formula, functional, remark, result
Fdd2 Sr3P4(100) on R-3 Ba2BiAsS6(11-20), ML-r2SCAN+rVV10 with HSE06 band edges, -, valence offset (film less substrate) 0.39 eV
Sc0.63Si0.37O1.399N0.191 glass, ML-HSE06 hybrid DFT, a learned potential made the glass, predicted gap with tail states 4.58 eV